Estimated by a model fitted to DFT

Crystal; Space group; System; Theory; Remark; Result
α-quartz SiO2; P3221; Ba_Si-Zr_Si pair; ML-HSE06; -; binding energy with the Fermi level at mid-gap 0.23 eV
sinoite (Si2N2O); -; P on the Si sublattice in the first coordination shell of Co at an interstitial site; ML-HSE06; shallow levels aren't counted; thermodynamic charge transition level (-1/-2) from the valence band 5.28 eV
SiGe; F-43m; Co migration by the interstitial mechanism, ordered zinc-blende, charge +1; ML-predicted r2SCAN; -; kinetic barrier to long-range diffusion 0.59 eV
GeO2; -; interstitial W atom [+2], rutile; surrogate HSE06; -; migration enthalpy 1.83 eV
C; Fd-3m; 1NN complex of Ge at a site normally held by C with a single Cl interstitial; ML-estimated HSE06; shallow levels aren't counted; 0/-1 charge-state transition energy above the VBM 4.17 eV
bixbyite Y2O3; -; Si-on-O substitution immediately neighbouring the Ti-on-Y substitution; estimated HSE06; shallow levels aren't counted; transition level above valence band (+5/+3) 2.2 eV
rock-salt MgO; -; Ga_O-Hf_Mg pair; estimated HSE06; -; association energy for Ga_O(+1) + Hf_Mg(+2) → Ga_O–Hf_Mg(+3) -0.39 eV
SiC; -; Sn_C–V_C complex in the 0 charge state, 4H; ML-predicted r2SCAN; -; migration barrier 5.42 eV